Crystal; Symmetry; Functional; Remark; Result
interface of β-Al0.25In0.5Ga1.25O3 with β-(Al0.625Ga0.375)2O3, (001) orientation, at the in-plane lattice constant of β-Al0.5Ga1.5O3; -; an ML model of a dielectric-dependent hybrid + spin-orbit coupling; this method failed a lab check; conduction band step from β-Al0.25In0.5Ga1.25O3 to β-Al1.25Ga0.75O3 1.4 eV
monoclinic K3As4O12; C2/m; ML-r²SCAN+rVV10; -; modulus of rigidity (G) 27 GPa